Compound  Symmetry  Method  Color coordinate L*
Cu4Hg5Sb  Pmma  ML-r²SCAN  87
CaZn5Sn3  Cmcm  ML-r²SCAN  87
dysprosium oxide DyO  R-3m  ML-r²SCAN  76
P2Rh7WY2Zn2  P63/mmc  ML-r²SCAN  79
Sc6TeSe2  P21/c  ML-r²SCAN  73
yttrium bismuth sulfide Y5Bi4S  Immm  ML-r²SCAN+rVV10  69
Sc7TeSe8  F222  ML-r²SCAN  56
Fe3Ru4Ga  Im-3m  ML-r²SCAN  82